Estimates, from a fitted model

The ML-estimated volume per atom V₀ of Pu0.2Ta0.8 is 18.7 Å³ at ambient temperature.